Machine-learning estimates, not calculations

## film of ZnS(0001)B (P6<sub>3</sub>mc) on Ca<sub>2</sub>PI(0001) (R-3m)
ML-predicted r2SCAN+rVV10 results
ideal work of separation (W<sub>sep</sub>): 0.2 J/m^2

## film of HfC(100) (Fm-3m) on AlGaN<sub>2</sub>(010) (Pmc2<sub>1</sub>) [wurtzite (10-10)]
ML-predicted r2SCAN+rVV10 results
remark: this method failed a lab check: work of separation
ideal work of separation (W<sub>sep</sub>): 1.7 J/m^2

## film of WN(10-12) (P-6m2) on LaMg<sub>2</sub>(100) (Fd-3m)
ML-predicted r2SCAN+rVV10 results
ideal work of separation (W<sub>sep</sub>): 3.2 J/m^2

## film of Rb<sub>2</sub>Se(110) (Fm-3m) on BaTiO<sub>3</sub>(11-20) (R3m)
ML-predicted r2SCAN+rVV10 results
ideal work of separation (W<sub>sep</sub>): 0.8 J/m^2

## film of BaZrN<sub>2</sub>(001) (P4/nmm) on GeTe(111) (Fm-3m)
ML-predicted r2SCAN+rVV10 results
ideal work of separation (W<sub>sep</sub>): 1.1 J/m^2

## film of Be(10-11) (P6<sub>3</sub>/mmc) on CdS(110) (F-43m)
ML-predicted r2SCAN+rVV10 results
remark: this method failed a lab check: work of separation
ideal work of separation (W<sub>sep</sub>): 1.3 J/m^2

## film of V<sub>3</sub>B<sub>2</sub>(110) (P4/mbm) on Mo(100) (Im-3m)
ML-predicted r2SCAN+rVV10 results
ideal work of separation (W<sub>sep</sub>): 5.2 J/m^2

## Tl(0001)–NiGe(011) interface
ML-predicted r2SCAN+rVV10 results
remark: this method has passed no lab check, and failed one on pairs that react
separation work: 1.4 J/m^2

## film of CuAu<sub>3</sub>(111) (Pm-3m) on KZnF<sub>3</sub>(100) (Pm-3m)
ML-predicted r2SCAN+rVV10 results
remark: this method failed a lab check: work of separation
ideal work of separation (W<sub>sep</sub>): 0.7 J/m^2

## film of MnIr(110) (P4/mmm) on CaCN<sub>2</sub>(01-12) (R-3m)
ML-predicted r2SCAN+rVV10 results
remark: this method failed a lab check: work of separation
ideal work of separation (W<sub>sep</sub>): 1.1 J/m^2

## I4/mmm MoSi2(001) on P63/mmc Ti(10-10)
ML-predicted r2SCAN+rVV10 results
ideal work of separation (W<sub>sep</sub>): 4.7 J/m^2

## film of Zr<sub>2</sub>Ni(110) (I4/mcm) on PbTe(110) (Fm-3m)
ML-predicted r2SCAN+rVV10 results
remark: this method failed a lab check: work of separation
ideal work of separation (W<sub>sep</sub>): 2.1 J/m^2

## P-3m1 ZrTe2(0001) on R32 Ni3S2(01-12)
ML-predicted r2SCAN+rVV10 results
ideal work of separation (W<sub>sep</sub>): 1.1 J/m^2

## film of Pd<sub>3</sub>Te<sub>2</sub>(110) (Cmcm) on Cu<sub>2</sub>CdSiSe<sub>4</sub>(010) (Pmn2<sub>1</sub>)
ML-predicted r2SCAN+rVV10 results
remark: this method failed a lab check: work of separation
ideal work of separation (W<sub>sep</sub>): 0.7 J/m^2

## Co(0001)–NaTaO<sub>3</sub>(001) interface
ML-predicted r2SCAN+rVV10 results
remark: this method failed a lab check: a work of adhesion's change between two substrates
separation work: 1.3 J/m^2

## R-3c Zr3O(0001) on R-3c CaCO3(10-14)
ML-predicted r2SCAN+rVV10 results
remark: this method failed a lab check: work of separation
ideal work of separation (W<sub>sep</sub>): 1.1 J/m^2

## film of CoGa(110) (Pm-3m) on GdScO<sub>3</sub>(100) (Pnma)
ML-predicted r2SCAN+rVV10 results
remark: this method failed a lab check: work of separation
ideal work of separation (W<sub>sep</sub>): 1.2 J/m^2

## Fm-3m Ni(111) on I222 Ag2BaSnS4(100)
ML-predicted r2SCAN+rVV10 results
remark: this method failed a lab check: work of separation
ideal work of separation (W<sub>sep</sub>): 1.8 J/m^2

## film of W(100) (Pm-3n) on MgCu<sub>2</sub>(100) (Fd-3m)
ML-predicted r2SCAN+rVV10 results
ideal work of separation (W<sub>sep</sub>): 4.5 J/m^2

## film of LaGa<sub>2</sub>(10-12) (P6/mmm) on VTc(110) (Pm-3m)
ML-predicted r2SCAN+rVV10 results
ideal work of separation (W<sub>sep</sub>): 3.3 J/m^2

## P2/c ScTaO4(010) on P-31m SrSb2O6(11-20)
ML-predicted r2SCAN+rVV10 results
ideal work of separation (W<sub>sep</sub>): 2 J/m^2

## film of Ti<sub>2</sub>GaC(0001) (P6<sub>3</sub>/mmc) on SnO<sub>2</sub>(100) (P4<sub>2</sub>/mnm)
ML-predicted r2SCAN+rVV10 results
remark: this method failed a lab check: work of separation
ideal work of separation (W<sub>sep</sub>): 5.3 J/m^2

## film of CoAl<sub>2</sub>O<sub>4</sub>(111) (Fd-3m) on Ta<sub>2</sub>O<sub>5</sub>(100) (C2/c)
ML-predicted r2SCAN+rVV10 results
ideal work of separation (W<sub>sep</sub>): 1.8 J/m^2

## Pmn21 WTe2(001) on F-43m InAs(110)
ML-predicted r2SCAN+rVV10 results
remark: this method failed a lab check: work of separation
ideal work of separation (W<sub>sep</sub>): 0.2 J/m^2

## film of Al(111) (Fm-3m) on TlInTe<sub>2</sub>(110) (I4/mcm)
ML-predicted r2SCAN+rVV10 results
remark: this method failed a lab check: work of separation
ideal work of separation (W<sub>sep</sub>): 0.8 J/m^2

## film of CrB(111) (Cmcm) on V<sub>3</sub>B<sub>2</sub>(110) (P4/mbm)
ML-predicted r2SCAN+rVV10 results
ideal work of separation (W<sub>sep</sub>): 5.4 J/m^2

## film of Mo(111) (Im-3m) on ScN(100) (Fm-3m)
ML-predicted r2SCAN+rVV10 results
remark: this method failed a lab check: work of separation
ideal work of separation (W<sub>sep</sub>): 2.2 J/m^2

## film of InF<sub>3</sub>(10-14) (R-3c) on RbSmSe<sub>2</sub>(10-14) (R-3m)
ML-predicted r2SCAN+rVV10 results
ideal work of separation (W<sub>sep</sub>): 1.1 J/m^2

## film of Pd<sub>2</sub>B(010) (Pnnm) on Sn(110) (I4<sub>1</sub>/amd)
ML-predicted r2SCAN+rVV10 results
ideal work of separation (W<sub>sep</sub>): 2.1 J/m^2

## film of LiC(112) (Immm) on As<sub>2</sub>Se<sub>3</sub>(010) (P2<sub>1</sub>/c)
ML-predicted r2SCAN+rVV10 results
ideal work of separation (W<sub>sep</sub>): 0.3 J/m^2

## film of K<sub>2</sub>SO<sub>4</sub>(100) (Pnma) on Bi<sub>2</sub>Se<sub>3</sub>(0001) (R-3m)
ML-predicted r2SCAN+rVV10 results
ideal work of separation (W<sub>sep</sub>): 0.2 J/m^2

## film of MgBe<sub>2</sub>N<sub>2</sub>(0001) (P-3m1) on Bi<sub>2</sub>Te<sub>3</sub>(0001) (R-3m)
ML-predicted r2SCAN+rVV10 results
ideal work of separation (W<sub>sep</sub>): 0.3 J/m^2